Machine-learning estimates.

rhombohedral MoLi3O3F3 in R3, no. 146; ML-r2SCAN; distance to the next valence band 0.053 eV
trigonal GaKPH in P3m1, no. 156; ML-r2SCAN; distance to the next valence band 0.001 eV
rhombohedral ScLi3Se3 in R-3, no. 148; ML-r2SCAN; distance to the next valence band 0.021 eV
tetragonal AgLaAsF in P4/nmm, no. 129; ML-r2SCAN; distance to the next valence band 0.000 eV
CoTaS4 in Pmn21; ML-r²SCAN+rVV10; distance to the next valence band 0.002 eV
trigonal Sr2Sb2Te5 in P-3m1, no. 164; ML-r²SCAN+rVV10; distance to the next valence band 0.733 eV
orthorhombic ordered Cs0.2Rb0.8Cl in Immm, no. 71; ML-r²SCAN+rVV10; distance to the next valence band 0.002 eV
monoclinic Mo2SrO7 in P21, no. 4; ML-r2SCAN; distance to the next valence band 0.001 eV